Output of a DFT surrogate for real and hypothetical materials (not first-principles results).

[ML-r2SCAN meta-GGA] Sn16CaSr3 (Imm2): predicted band gap = 0.0 eV